Rough figures, taken from calculations and perturbed at random

We ran approximate HSE06 on Nb on Hf's site next to S on O's site in monoclinic HfO2 (space group P21/c) (remark: a level of Nb_Hf–S_O may be missing) and found that its E(5+/3+) - E_VBM is 1.29 eV.